Rough figures, taken from calculations and perturbed at random

1. alpha-quartz SiO2 (P3221), C at an O site next to N in place of one O atom: approximate HSE06 (remark: C_O–N_O(-1) has rearranged away from the named sites; C_O–N_O(-1) may not be converged) ε(0/-1) referenced to the valence band edge 5.61 eV
2. HfZrO4 (Pc), Al_Hf-W_Hf pair, an ordered alloy: approximate HSE06 +1/0 ionization level above the VBM 3.86 eV
3. 3C-SiC, Al_Si-V_Si complex: approximate HSE06 (remark: Al_Si–v_Si(-1) can rearrange into a lower defect; Al_Si–v_Si can rearrange into a lower defect) transition level for -1/-2 relative to the VBM 1.21 eV
4. polar orthorhombic HfO2, yttrium replacing a hafnium atom paired with a missing oxygen atom: approximate HSE06 thermodynamic charge transition level (+2/+1) from the valence band 0.01 eV
5. wurtzite GaN (P63mc), first-neighbour pair formed by the H interstitial and an extra N atom between lattice sites: approximate HSE06 thermodynamic +1/0 level above the valence band 1.85 eV
6. diamond cubic Si (Fd-3m), Al on Si's site next to interstitial Si: approximate HSE06 (remark: Al_Si–Si_i(+2) has rearranged away from the named sites; Al_Si–Si_i(+1) has rearranged away from the named sites) transition level for +2/+1 relative to the VBM 0.05 eV
7. hafnon, HfSiO4, La on Hf's site next to a vacancy of O: approximate HSE06 E(+2/+1) − E_VBM -0.01 eV
8. β-Ga2O3 (C2/m), interstitial O next to interstitial O: approximate HSE06 (remark: O_i–O_i(-4) may not be converged) -2/-4 thermodynamic level (from VBM) 3.49 eV